Calculated results with some random noise added

monoclinic zirconia, complex formed by a Ti dopant on a Zr site and a C dopant on an O site
functional: approximate hybrid DFT (HSE06)
remark: some electrons of C_O–Ti_Zr(-3) may be the host's own
binding energy Eb ((C_O-Ti_Zr)^-3 from C_O^-2 + Ti_Zr^-1, isolated defects minus complex): -0.22 eV

monoclinic hafnium oxide, complex formed by a Sn dopant on a Hf site and a N dopant on an O site
functional: approximate hybrid DFT (HSE06)
trap level Et − Ev (+1/−1): 1.2 eV

silicon, complex formed by a native Si interstitial and substitutional Sb
functional: approximate hybrid DFT (HSE06)
binding energy Eb ((Sb_Si-Si_i)^+2 from Sb_Si^+1 + Si_i^+1, isolated defects minus complex): -0.21 eV